Estimates for ideal, clean interfaces

Calculations on R-3m KLaO2(10-14) on R-3m KSmS2(10-14) with surrogate r2SCAN+rVV10 yield a work of separation of 0.58 J/m².
Calculations on Fm-3m DyH2(110) on F-43m ZnTe(110) with surrogate r2SCAN+rVV10 (remark: this method failed a lab check: work of separation) yield a work of separation of 0.96 J/m².
Calculations on HfTe<sub>3</sub> (001) on MgAg (111) with surrogate r2SCAN+rVV10 yield a work of separation of 1.03 J/m².
With surrogate r2SCAN+rVV10, we obtain for hexagonal MoS<sub>2</sub> (0001) on Ag<sub>2</sub>SiS<sub>3</sub> (10-1) a work of separation of 0.22 J/m².
With surrogate r2SCAN+rVV10, we obtain for SrRuO<sub>3</sub> (010) on CuAu (101) a work of separation of 1.77 J/m².
Calculations on ZrB<sub>12</sub> (111) on InTe (111) with surrogate r2SCAN+rVV10 yield a work of separation of 1.55 J/m².
With surrogate r2SCAN+rVV10, we obtain for Ta<sub>2</sub>Ni (110) on CaO (100) (remark: this method failed a lab check: work of separation) a work of separation of 1.51 J/m².
Calculations on Fm-3m PaN(111) on P63/mmc Tl(10-11) with surrogate r2SCAN+rVV10 yield a work of separation of 2.13 J/m².
With surrogate r2SCAN+rVV10, we obtain for Cu (111) on RhTe (10-11) a work of separation of 2.26 J/m².
With surrogate r2SCAN+rVV10, we obtain for Zr<sub>2</sub>Ni (110) on FePt (101) a work of separation of 4.27 J/m².
Calculations on Ta<sub>2</sub>Si (101) on tetragonal PbTiO<sub>3</sub> (100) with surrogate r2SCAN+rVV10 (remark: this method failed a lab check: work of separation) yield a work of separation of 2.38 J/m².
With surrogate r2SCAN+rVV10, we obtain for P42/mnm CoGa3(001) on Fd-3m ZrMo2(100) a work of separation of 4.13 J/m².
With surrogate r2SCAN+rVV10, we obtain for BaNb<sub>4</sub>O<sub>6</sub> (001) on SnSe (010) (Cmcm) (remark: this method failed a lab check: work of separation) a work of separation of 1.07 J/m².
Calculations on MoP (10-11) on KPrS<sub>2</sub> (10-14) with surrogate r2SCAN+rVV10 (remark: this method failed a lab check: work of separation) yield a work of separation of 1.23 J/m².
Calculations on Tm (10-10) on Pt<sub>3</sub>Ge (211) with surrogate r2SCAN+rVV10 yield a work of separation of 4.65 J/m².
With surrogate r2SCAN+rVV10, we obtain for Nb<sub>3</sub>Au (100) on Nb<sub>5</sub>Te<sub>4</sub> (110) a work of separation of 1.87 J/m².